Surrogate-model predictions

When Br substituting for O next to Y replacing a Hf atom in polar orthorhombic HfO2 is calculated with ML-HSE06, the binding energy (positive if they attract) (Br_O(+3) + Y_Hf(-1) → Br_O–Y_Hf(+2)) is 0.76 eV.